Learned estimates of DFT results for possibly hypothetical materials (not simulated directly)

Compound; Symmetry; Method; Result
Fe4CoSn; P4/mmm; ML-r²SCAN+rVV10; interband ε2 (1.25 eV) 27.6
NiAsSbO6; P-31c; ML-r²SCAN+U; volume 10.6 Å³/atom
Pt3 Sb2 Se2; Amm2; ML-r²SCAN; bulk over shear modulus 3.66
Ca3 In2 Rh4; I4/mmm; ML-r²SCAN; width of hyperbolic range 0.000 eV